* glassy Si0.7La0.22Al0.08O1.85: ML-DFT (r2SCAN) (remark: a learned potential made the glass) predicted bandgap with tail states 4.48 eV
* glassy Ga0.59Al0.41O1.5: ML-DFT (r2SCAN) (remark: a learned potential made the glass) predicted bandgap with tail states 3.42 eV
* glassy Se0.55Sb0.28Si0.17: ML-r2SCAN+D3 (remark: a learned potential made the glass) predicted E_g excluding tail states 1.66 eV
* glassy S0.51Se0.22Sb0.16Te0.11: ML-hybrid DFT (HSE06) (remark: a learned potential made the glass) predicted E_g excluding tail states 1.79 eV
* amorphous Si54La30Y16 oxynitride with 28% N: ML-DFT (r2SCAN) (remark: a learned potential made the glass) predicted bandgap with tail states 3.37 eV
* glassy Se0.67Ge0.15Ga0.14Sb0.04: ML-r2SCAN+D3 (remark: a learned potential made the glass) predicted E_g excluding tail states 1.62 eV
* amorphous Si78La22 oxynitride with 36% N: ML-hybrid DFT (HSE06) (remark: a learned potential made the glass) predicted bandgap with tail states 4.41 eV
* glassy Te0.31Ge0.3As0.27Se0.12: ML-r2SCAN+D3 (remark: a learned potential made the glass) predicted E_g excluding tail states 1.10 eV
* glassy As0.56Sb0.44: ML-hybrid DFT (HSE06) (remark: a learned potential made the glass) predicted E_g excluding tail states 1.35 eV
* glassy strontium silicon tantalum oxynitride (Si/(Sr+Si+Ta) = 0.34, Ta/(Sr+Si+Ta) = 0.2, N/(N+O) = 0.15): ML-hybrid DFT (HSE06) (remark: a learned potential made the glass) predicted bandgap with tail states 4.31 eV
* glassy Ti0.54Si0.28Al0.18O1.91: ML-hybrid DFT (HSE06) (remark: a learned potential made the glass) predicted bandgap with tail states 4.19 eV
* glassy Te0.71Ge0.17Sb0.12: ML-r2SCAN+D3 (remark: a learned potential made the glass) predicted E_g excluding tail states 0.91 eV
* amorphous As79Al21 oxide: ML-hybrid DFT (HSE06) (remark: a learned potential made the glass) predicted bandgap with tail states 4.58 eV
* amorphous Si62Mg23Sr15 oxynitride with 10% N: ML-DFT (r2SCAN) (remark: a learned potential made the glass) predicted bandgap with tail states 3.77 eV
* glassy S0.85Sb0.11As0.04: ML-hybrid DFT (HSE06) (remark: a learned potential made the glass) predicted E_g excluding tail states 2.51 eV
* glassy Te0.47Sb0.39Ga0.14: ML-r2SCAN+D3 (remark: a learned potential made the glass) predicted E_g excluding tail states 1.01 eV
* amorphous Ge49Ga8S43: ML-r2SCAN+D3 (remark: a learned potential made the glass) predicted E_g excluding tail states 1.48 eV
* glassy Se0.33Te0.31As0.27Si0.09: ML-r2SCAN+D3 (remark: a learned potential made the glass) predicted E_g excluding tail states 1.38 eV
* glassy Te0.55As0.23Ge0.22: ML-hybrid DFT (HSE06) (remark: a learned potential made the glass) predicted E_g excluding tail states 1.34 eV
* amorphous Si40O40Y12Al8 oxide: ML-hybrid DFT (HSE06) (remark: a learned potential made the glass) predicted bandgap with tail states 5.86 eV
* glassy Te0.39Ge0.24S0.2Si0.11As0.06: ML-r2SCAN+D3 (remark: a learned potential made the glass) predicted E_g excluding tail states 1.25 eV
* glassy tellurium magnesium oxynitride (Mg/(Te+Mg) = 0.39, N/(N+O) = 0.24): ML-DFT (r2SCAN) (remark: a learned potential made the glass) predicted bandgap with tail states 2.12 eV
* glassy As0.34S0.27Se0.19Ge0.11Ga0.09: ML-hybrid DFT (HSE06) (remark: a learned potential made the glass) predicted E_g excluding tail states 2.14 eV
* glassy silicon scandium oxynitride (Sc/(Si+Sc) = 0.11, N/(N+O) = 0.09): ML-DFT (r2SCAN) (remark: a learned potential made the glass) predicted bandgap with tail states 3.83 eV